Machine-learning estimates, not calculations

formula & method & remark & work of separation [J/m²] \\
\hline
NiAl(110) in contact with TiSi(001) & ML-r²SCAN+rVV10 & this method has passed no lab check, and failed one on pairs that react & 2.83 \\